amorphous Si0.7Dy0.3O1.59N0.18 on GaN; ML-r²SCAN with hybrid band edges (remark: a learned potential made the glass; this method failed a lab check; 4f levels left out); electron barrier: 3.1 eV